Estimated by a model fitted to DFT

We ran ML-estimated r²SCAN+rVV10 on Pnma CaSnO3(010) on Pm-3m KNiF3(100) and found that its W$_{sep}$ is 2.2 J/m^2.

When Cmcm TiSi$_2$(021) grown on R$\bar{3}$c LaCuO$_3$(10$\bar{1}$4) is calculated with ML-estimated r²SCAN+rVV10, the W$_{sep}$ is 3.2 J/m^2.

We ran ML-estimated r²SCAN+rVV10 on I4/mmm In(101) on P42/mnm CrO2(101) and found that its W$_{sep}$ is 1.3 J/m^2.

When rhombohedral AgInO2 (01-12) deposited on cubic K2PtCl6 (100) is calculated with ML-estimated r²SCAN+rVV10, the W$_{sep}$ is 0.4 J/m^2.

When Cmcm Nb$_2$B$_3$(010) grown on Pnma BiCuS$_2$(001) is calculated with ML-estimated r²SCAN+rVV10 (remark: this method failed a lab check: work of separation), the W$_{sep}$ is 2.8 J/m^2.

When P6$_3$/mmc Tc(0001) grown on I4/mmm La$_2$BiO$_2$(101) is calculated with ML-estimated r²SCAN+rVV10, the W$_{sep}$ is 2 J/m^2.

We ran ML-estimated r²SCAN+rVV10 on P6/mmm FeSn(0001) grown on Im$\bar{3}$m Ta(110) and found that its W$_{sep}$ is 4.5 J/m^2.

We ran ML-estimated r²SCAN+rVV10 on Pm-3m TbZn(110) on F-43m InAs(110) (remark: this method failed a lab check: work of separation) and found that its W$_{sep}$ is 1.7 J/m^2.

When Fm$\bar{3}$m Cu(111) grown on Pnma GeS(100) is calculated with ML-estimated r²SCAN+rVV10 (remark: this method failed a lab check: work of separation), the W$_{sep}$ is 1.2 J/m^2.

When I4/mmm Ba4As2O(001) on R-3m B(01-12) is calculated with ML-estimated r²SCAN+rVV10, the W$_{sep}$ is 1.8 J/m^2.

We ran ML-estimated r²SCAN+rVV10 on P42/mnm NiF2(100) on C2/c CaAl4O7(100) and found that its W$_{sep}$ is 0.8 J/m^2.

We ran ML-estimated r²SCAN+rVV10 on CuZn(110) on Sn-ended SrSnO3(010) (orthorhombic perovskite structure) (remark: this method failed a lab check: a work of adhesion's change between two substrates) and found that its W$_{sep}$ is 1.6 J/m^2.

When P6$_3$/mmc AuSn(10$\bar{1}$0) grown on Fm$\bar{3}$m PbS(111) is calculated with ML-estimated r²SCAN+rVV10 (remark: this method failed a lab check: work of separation), the W$_{sep}$ is 0.5 J/m^2.

We ran ML-estimated r²SCAN+rVV10 on P6$_3$/mcm Ta$_5$N$_6$(10$\bar{1}$0) grown on I4$_1$md TaP(001) and found that its W$_{sep}$ is 4.4 J/m^2.

When R$\bar{3}$m Bi(01$\bar{1}$2) grown on Pm$\bar{3}$m ScPd$_3$(110) is calculated with ML-estimated r²SCAN+rVV10, the W$_{sep}$ is 2.2 J/m^2.

When P$\bar{3}$m1 Ni$_2$In$_3$(01$\bar{1}$1) grown on P6$_3$/mmc LiO(10$\bar{1}$2) is calculated with ML-estimated r²SCAN+rVV10 (remark: this method failed a lab check: work of separation), the W$_{sep}$ is 1.4 J/m^2.

When Ce(111) on MgTiO3(10−14) (ilmenite structure) is calculated with ML-estimated r²SCAN+rVV10 (remark: this method failed a lab check: a work of adhesion's change between two substrates), the W$_{sep}$ is 1.7 J/m^2.

We ran ML-estimated r²SCAN+rVV10 on I$\bar{4}$ Zr$_3$Te(100) grown on Pm$\bar{3}$m KMnF$_3$(100) (remark: this method failed a lab check: work of separation) and found that its W$_{sep}$ is 2.2 J/m^2.

When R$\bar{3}$m CuAlO$_2$(01$\bar{1}$2) grown on I$\bar{4}$ ZnGa$_2$Te$_4$(100) is calculated with ML-estimated r²SCAN+rVV10, the W$_{sep}$ is 0.3 J/m^2.

When Fddd TiSi2(111) on Pm-3n V3Si(110) is calculated with ML-estimated r²SCAN+rVV10, the W$_{sep}$ is 5.1 J/m^2.

We ran ML-estimated r²SCAN+rVV10 on Fm-3m Ca(111) on Cmcm CsCuO(010) (remark: this method failed a lab check: work of separation) and found that its W$_{sep}$ is 0.6 J/m^2.

When Pm$\bar{3}$m HoRh(110) grown on Pbcn Rh$_2$S$_3$(001) is calculated with ML-estimated r²SCAN+rVV10 (remark: this method failed a lab check: work of separation), the W$_{sep}$ is 3 J/m^2.

We ran ML-estimated r²SCAN+rVV10 on Pmmn Cu3Sn(100) on Fd-3m LuIr2(110) and found that its W$_{sep}$ is 3.2 J/m^2.

When Pm-3m NbO(110) on C2/m CuAl(001) is calculated with ML-estimated r²SCAN+rVV10, the W$_{sep}$ is 2.5 J/m^2.

We ran ML-estimated r²SCAN+rVV10 on P4132 Nb3Al2C(100) on Fm-3m CaTe(100) (remark: this method failed a lab check: work of separation) and found that its W$_{sep}$ is 1.1 J/m^2.

When R-3m Y2C(0001) on C2/m TaSb2(20-1) is calculated with ML-estimated r²SCAN+rVV10, the W$_{sep}$ is 2.6 J/m^2.

We ran ML-estimated r²SCAN+rVV10 on Pnnm FeAs$_2$(010) grown on P$\bar{4}$3m Cu$_3$TaSe$_4$(110) and found that its W$_{sep}$ is 0.6 J/m^2.

When Cmcm CaTi$_2$O$_4$(021) grown on R$\bar{3}$m MgCN$_2$(01$\bar{1}$2) is calculated with ML-estimated r²SCAN+rVV10 (remark: this method failed a lab check: work of separation), the W$_{sep}$ is 1.6 J/m^2.

We ran ML-estimated r²SCAN+rVV10 on I4/mcm W$_2$B(101) grown on C2/m TaAs$_2$(20$\bar{1}$) and found that its W$_{sep}$ is 3.4 J/m^2.

We ran ML-estimated r²SCAN+rVV10 on Fm$\bar{3}$m BaF$_2$(111) grown on P$\bar{3}$m1 MgI$_2$(0001) and found that its W$_{sep}$ is 0.2 J/m^2.

When P2$_1$3 CoSi(110) grown on I4/m Zr$_5$Te$_4$(100) is calculated with ML-estimated r²SCAN+rVV10, the W$_{sep}$ is 1.5 J/m^2.

When Cmcm Y3Ge4(001) on I-42m Cu2ZnGeS4(001) is calculated with ML-estimated r²SCAN+rVV10 (remark: this method failed a lab check: work of separation), the W$_{sep}$ is 1.7 J/m^2.